Estimates, from a fitted model

# ML-estimated band gap [eV]; ML-estimated Debye temperature [K]; ML-estimated shear modulus G [GPa]; ML-estimated melting temperature [K]
CdSe₀.₄₉S₀.₅₁ = 2.01 200 17.0 1540
Cs₄Te₇BiAs₃ = 0.41 130 9.1 822
ZnCu1.7Ag0.3SnSe4 = 1.00 240 23.8 1088
La₂Zn₂S₅ = 2.68 300 32.3 1501
Pb₀.₉₁Sn₀.₂Se₀.₈Te₀.₀₉ = 0.22 170 22.9 1059
EuSiAg₂O₄ = 2.28 280 32.2 1391
GeSr₂S₄ = 3.11 260 18.7 1500
CeOAsSe₂ = 0.83 230 25.9 1223
MoF₂ = 3.62 280 21.7 1063
LiAuS₂ = 1.35 210 16.7 922
PrCo₀.₉₂Fe₀.₀₈O₃ = 0.70 440 79 1948
Li2Ni(IrO3)2 = 0.24 370 53 1323
P₀.₇₅As₀.₂₅Se = 2.13 170 8.7 553
Mg₀.₁₈Zn₀.₈₂O (No. 186) = 3.63 450 45.0 2105
Ge0.06Si0.94O2 = 8.08 570 43.0 1415
Nd(AlS₂)₃ = 2.81 340 30.2 1482
TlIn3Se5 = 1.74 160 13.8 1003
Ba₂Al₂Se₅ = 3.26 200 17.5 1383
Ba₃YSmS₆ (No. 167) = 2.66 250 29.3 1941
Cu3PS0.38Se3.62 = 1.46 260 28.1 993
Cd₄Cr₆Te₉SiSe₆ = 0.71 190 21.5 1214
SrSe₀.₉₆S₀.₀₄ = 3.85 260 29.9 2246
HgS4Sc2 = 1.68 260 26.3 1628
Ag0.97Ge0.03Br = 2.58 150 9.0 688
K₄ZrSe₄ = 2.78 160 7.1 1112
Sr₁.₉Ca₀.₁NiWO₆ = 3.16 420 69 2192
NaZrCuSe₃ = 1.01 210 20.2 1217
Sb₂Te₀.₄₆Se₂.₅₄ = 0.58 190 18.3 888
BeS₀.₅Se₀.₅ = 3.91 530 59 2148
SrNb2Ag2Bi4S13 = 0.99 220 23.1 1152
V₁.₈Ta₀.₂Pb₄S₆O₂₁ = 3.05 270 20.6 942
Ag₄S₁₆Si₇ = 3.11 240 14.3 977